Machine-learning estimates, not calculations

Q: What does ML-estimated DFT-HSE06 give for the complex formed by As incorporated on the N sublattice and S incorporated on the N sublattice in AlN (aluminum nitride) (remark: shallow levels aren't counted)?
A: The Ec − ε(3+/2+) is 5.27 eV.